Surrogate-model predictions for known or invented materials (not first-principles results):

Calculations on Ga<sub>4</sub>PdIr<sub>2</sub>Sr in R-3m, No. 166 with ML-DFT-r2SCAN yield a solar absorptance of an opaque sample of 41 %.
Calculations on PtPd<sub>7</sub>Mn<sub>4</sub> in P-1, No. 2 with ML-DFT-r2SCAN yield a −ε<sub>1</sub>/ε<sub>2</sub> at 633 nm of 0.1.
With ML-DFT-HSE06, we obtain for RaScF5 in C2/c a bandgap calculated with spin–orbit coupling (SOC) of 8.6 eV.
With ML-DFT-r2SCAN, we obtain for cubic MnZr3C4 in Pm-3m an average interband ε₂ between 800 and 2500 nm of 24.
With ML-DFT-r2SCAN, we obtain for Hf<sub>3</sub>C<sub>2</sub> in Fddd, No. 70 an E<sub>coh</sub> per atom of 7.8 eV per atom.
Calculations on Au<sub>4</sub>CoY<sub>2</sub>Sb<sub>3</sub> in P2/m, No. 10 with ML-DFT-r2SCAN yield a R at the reflectance dip of 50 %.
Calculations on Y3ScTe6Rh13 in P3m1 with ML-DFT-r2SCAN yield a bulk/shear modulus ratio of 2.7.
With ML-DFT-r2SCAN, we obtain for MnSnO4 in I41md (at 300 K) a median τ<sub>ph</sub> (heat carriers) of 15 ps.